Surrogate-model predictions

compound; method; remark; work of separation [J/m²]
tetragonal Ta2Ni(211)/cubic TiRu(100) interface; ML-predicted r2SCAN+rVV10; -; 5.2
rhombohedral KPrO2(10-14)/cubic Sc4C3(110) interface; ML-predicted r2SCAN+rVV10; -; 1.27
bcc V(100)/orthorhombic RbO(001) interface; ML-predicted r2SCAN+rVV10; this method failed a lab check: work of separation; 0.34
Fd-3m LaPt2(110) on P-6m2 WC(11-20); ML-predicted r2SCAN+rVV10; -; 3.54
P-3m1 Sc2C(10-10) on Cmcm Ta3N5(110); ML-predicted r2SCAN+rVV10; this method failed a lab check: work of separation; 4
tetragonal MnIr(112)/tetragonal CuGaS2(110) interface; ML-predicted r2SCAN+rVV10; this method failed a lab check: work of separation; 2.22
TiAl(101) coating on MoB(110); ML-predicted r2SCAN+rVV10; this method has passed no lab check, and failed one on pairs that react; 3.72
CoAl(110) coating on NbB(111); ML-predicted r2SCAN+rVV10; this method has passed no lab check, and failed one on pairs that react; 4.09